Surrogate-model predictions

With ML-HSE06, we obtain for a tungsten–beryllium defect pair (W_{Ga}–Be_{i}) in wurtzite gallium(III) nitride (remark: shallow levels aren't counted) a transition level above valence band (+3/+2) of 1.64 eV.

Calculations on a tin–zinc defect pair (Sn_{Si}–Zn_{Si}) in zinc-blende Si0.5Ge0.5 (modeled as an ordered alloy) with surrogate HSE06 yield a binding energy (positive if they attract) (between neutral defects) of 0.1 eV.